Machine-learning estimates, not calculations

{"compound": "I4/mmm MoSi2(101) on Pnma PbCl2(101)", "method": "estimated r2SCAN+rVV10", "remark": "this method failed a lab check: work of separation", "work of separation W_sep [J/m²]": 0.9}
{"compound": "Fm-3m Al(110) on I4/mmm WSi2(001)", "method": "estimated r2SCAN+rVV10", "work of separation W_sep [J/m²]": 2.55}
{"compound": "CrB-type YSi(111) covered by W(110)", "method": "estimated r2SCAN+rVV10", "remark": "this method has passed no lab check, and failed one on pairs that react", "work of separation W_sep [J/m²]": 3.31}
{"compound": "RhTe(10-10) with an AuSn4(001) overlayer", "method": "estimated r2SCAN+rVV10", "work of separation W_sep [J/m²]": 1.27}